Surrogate-model predictions

Crystal, Case, Theory, Remark, (-3/-4) level measured from the valence band maximum [eV]
zinc-blende GaAs, complex of substitutional Cu on the Ga site and Ag at a site normally held by Ga at nearest-neighbour separation, ML-estimated HSE06, shallow levels aren't counted, 1.33